ML-r2SCAN+rVV10 gives NdOF (P4/nmm) (at T = 300 K) a κ-weighted median phonon speed of 2.82 km/s.
ML-r2SCAN+U predicts that Mn₂Th₃O₈ (C2/c) (at T = 300 K) has a κ-weighted median phonon speed of 2.47 km/s.
ML-r2SCAN predicts that Sc₅O₄(PoO₃)₂Br₃ (C2/m) (at T = 300 K) has a κ-weighted median phonon speed of 2.22 km/s.
ML-r2SCAN+U gives Ba2CoV2O8 (Cmce) (at 300 K) a κ-weighted median phonon speed of 2.38 km/s.
ML-r2SCAN predicts that BaSm₂MnS₅ (I4/mcm) (at T = 300 K) has a κ-weighted median phonon speed of 2.26 km/s.
ML-r2SCAN+rVV10 predicts that Zn2Te3 (C2/c) (at 300 K) has a κ-weighted median phonon speed of 1.55 km/s.
ML-r2SCAN+rVV10 gives Ba₂OSe (Pmn2₁) (at T = 300 K) a κ-weighted median phonon speed of 1.70 km/s.
ML-r2SCAN+rVV10 predicts that BaAlSbTe₂Se₂ (Cm) (at T = 300 K) has a κ-weighted median phonon speed of 1.38 km/s.
ML-r2SCAN+U predicts that CoFe₂F₆ (P4₂/mnm) (at T = 300 K) has a κ-weighted median phonon speed of 2.81 km/s.
ML-r2SCAN gives Ca7ZnSn2Ge14O40 (Pc) (at 300 K) a κ-weighted median phonon speed of 3.51 km/s.
ML-r2SCAN+U predicts that RaCrF₄ (I4/mcm) (at T = 300 K) has a κ-weighted median phonon speed of 1.86 km/s.
ML-r2SCAN predicts that Ca2AuO2Cl (R-3m) (at 300 K) has a κ-weighted median phonon speed of 2.17 km/s.
ML-r2SCAN+rVV10 predicts that Zn3AlPS3 (Amm2) (at 300 K) has a κ-weighted median phonon speed of 3.01 km/s.
ML-r2SCAN+rVV10 predicts that MgBe4Te5 (P3m1) (at 300 K) has a κ-weighted median phonon speed of 2.05 km/s.
ML-r2SCAN+U gives Cr₂(AsO₄)I (P2₁/c) (at T = 300 K) a κ-weighted median phonon speed of 2.18 km/s.
ML-r2SCAN gives Rb₇O₂I₃ (Cmmm) (at T = 300 K) a κ-weighted median phonon speed of 1.32 km/s.